These calculated values have been blurred a little, so none is exact

| crystal | case | functional | binding energy (positive if they attract) (between neutral defects) [eV] |
|---|---|---|---|
| α-Al2O3 | nearest-neighbor pair of a H_i interstitial and an Y atom occupying an Al site | approximate HSE06 | 0.29 |